Cd4PoSe3 in R3m, Po-on-Se antisite defect (Po_Se), in the growth limit that most favours this defect by ML-r2SCAN+rVV10 with HSE06 band edges (remark: further charges may be stable) => formation energy with Fermi level at valence band top (charge 0) 0.1 eV
Ir3CaN in Pm-3m by ML-r2SCAN => magnetisation 0.03 T
PtFCl3 in P31m by ML-r2SCAN+U+rVV10 => estimated least direct gap 1.9 eV
AgY3SiS7 in P6_3 by ML-r2SCAN => largest longitudinal g 142 mV m/N
Pb2Co3Na3Br9F8 in P2_1/m by ML-r2SCAN+U+rVV10 => size of the spin polarisation at Fermi level 22 %
Hf8SiGe3C2 in Pbam by ML-r2SCAN => daylight through a 10 nm film 26 %
Hg2Cd2Te3Se in Pmm2, at 300 K by ML-r2SCAN+rVV10 => median lifetime (heat carriers) 7 ps
RuWTaTi in P4mm by ML-r2SCAN => volume 16 Å³/atom
Sb2Se3(100) (Pnma)/Bi2Te2S(0001) (R-3m) interface by ML-r2SCAN+rVV10 => shortest distance across 3.6 Å
Ca2MgNiO6 in R-3, at 300 K by ML-r2SCAN+U => frequency below which heat is carried (90%) 390 cm-1
Ca2SrRhGe2 in P-4m2 by ML-r2SCAN => interband ε2 (1.5 eV) 16
As2TiSn in Fm-3m by ML-r2SCAN => reflectance (450 nm) 58 %